Estimated by a model fitted to DFT

[ML-predicted HSE] cubic Y2O3 [Ia-3], Na on Y's site next to interstitial C: complex binding energy ((Na(Y)–C(i))•• from Na(Y)′′ + C(i)••••, positive if bound) = 3.6 eV
[estimated HSE] monoclinic ZrO2 [P21/c], Li on Zr's site next to Si on Zr's site: complex binding energy ((Li(Zr)–Si(Zr))′ from Li(Zr)′ + Si(Zr)×, positive if bound) = 1.13 eV
[ML-estimated HSE] wurtzite AlN [P63mc], Mn on Al's site next to interstitial N: complex binding energy ((Mn(Al)–N(i))• from Mn(Al)× + N(i)•, positive if bound) = 1.1 eV
[ML-estimated r²SCAN] Ge (germanium) [Fd-3m, No. 227], Vac(Ge)-mediated Ru(Ge) diffusion, diamond-cubic, +1 charge state: migration barrier = 1.2 eV
[estimated HSE] beta-carborundum, scandium-germanium pair (Sc(C)–Ge(Si)): complex binding energy ((Ge(Si)–Sc(C))•• from Ge(Si)× + Sc(C)••, positive if bound) = 0.26 eV
[estimated HSE] monoclinic hafnium dioxide [P21/c, No. 14], nitrogen-calcium pair (N(i)–Ca(Hf)) (remark: shallow levels aren't counted): (−1/−3) thermodynamic transition level above the valence band edge = 3.22 eV
[ML-predicted r²SCAN] BeO (beryllia) [P63mc, No. 186], interstitial copper diffusion, wurtzite, +2 charge state: migration barrier = 0.95 eV
[ML-HSE] tungstenite (tungsten disulphide) [P63/mmc, No. 194], selenium-carbon pair (Se(S)–C(W)): complex binding energy (n-type limit, E_F = E_c, positive if bound) = 0.11 eV
[ML-HSE] wurtzite ZnO [P63mc], Cu on Zn's site next to Te on O's site: complex binding energy (E_F = E_v + E_g/2, positive if bound) = 0.57 eV
[surrogate HSE] α-quartz silicon dioxide [P3221, No. 154], beryllium-fluorine pair (Be(i)–F(O)): complex binding energy (E_F = E_v + E_g/2, positive if bound) = 1.4 eV
[estimated HSE] HfSiO4 [I41/amd], Se on O's site next to Se on O's site: complex binding energy ((Se(O)–Se(O))′′ from Se(O)′′ + Se(O)×, positive if bound) = 0.93 eV
[ML-HSE] A-type lanthanum(III) oxide, vacancy-carbon pair (Vac(O)–C(O)) (remark: shallow levels aren't counted): (0/−1) thermodynamic transition level above the valence band edge = 4.23 eV